Estimated by a model fitted to DFT

When the Cu_Hf-Te_O associate in monoclinic HfO2 in P2_1/c, #14 is calculated with ML-predicted HSE (remark: shallow levels aren't counted), the (3+/5+) charge transition level above the VBM is 1.02 eV.
We ran surrogate HSE on the Al_C-O_Si associate in beta-SiC (remark: shallow levels aren't counted) and found that its (-/0) charge transition level above the VBM is 1.97 eV.